Neural-network predictions for real and hypothetical materials.

At the ML-r2SCAN+U level, PaZn2LiO6 (space group P21/c, No. 14) shows a predicted E_gap of 1.33 eV.